# A fitted model's guesses for possibly hypothetical materials

We ran ML-DFT-r2SCAN on Na2PdP4O12 (P-1) and found that its conduction-band effective mass is 21 m0.
We ran ML-r²SCAN+rVV10 on a (010) slab of Sr₉Bi₂Te₆ (P-1, No. 2) and found that its ionization potential (IP) is 3.8 eV.
We ran ML-HSE06 + spin-orbit coupling on the In₀.₀₆₂₅Ga₀.₉₃₇₅Sb/GaSb interface, (110) orientation, at the in-plane lattice constant of GaSb (remark: this method failed a lab check) and found that its CBO (GaSb relative to In₀.₀₆₂₅Ga₀.₉₃₇₅Sb) is 0.1 eV.
When MoH₈S₂N₂O₂ (P-1, No. 2) is calculated with ML-r²SCAN+rVV10, the B0 is 20 GPa.
We ran ML-r²SCAN+rVV10 on Ba₄InBi₄ (P4₂/nmc, No. 137) and found that its B0 is 29 GPa.
When a (0001) slab of LaV₃Ge₃Ru₂O₁₅ (P6₃/mmc, No. 194) (from the bulk band edges) is calculated with ML-DFT-HSE06, the ionization potential (IP) is 5.5 eV.
When Ag and Pd on each other's sites in SmSc6Al16Ag2Pd12 (I4/mmm) (charge: 0) is calculated with ML-DFT-r2SCAN, the formation energy of a close antisite pair is 0.0 eV.
We ran ML-DFT-HSE06 on AlAg₃GeMo₂O₁₁ (P-3m1, No. 164) and found that its ion-clamped dielectric constant is 4.2.
When As_Se in ZnBeSe₂ (I-42d, No. 122) is calculated with an ML model of the study of a defect (r²SCAN, against HSE06's band edges) (remark: further charges may be stable), the defect formation energy (DFE) with EF at the center of the band gap, under defect-favoring growth conditions is 0.3 eV.
We ran ML-r²SCAN+rVV10 on a stack of two YOCl monolayers (remark: this method failed a lab check) and found that its work of adhesion (Wad) is 0.27 J/m2.
We ran ML-DFT-r2SCAN on amorphous Si₀.₄₄Al₀.₄₁Zr₀.₀₈B₀.₀₇Ox (remark: a learned potential made the glass) and found that its static relative permittivity εr is 6.2.
We ran ML-DFT-r2SCAN on shandite-type Ni₃In₂S₂ and found that its bulk resistivity at room temperature is 31 μΩ-cm.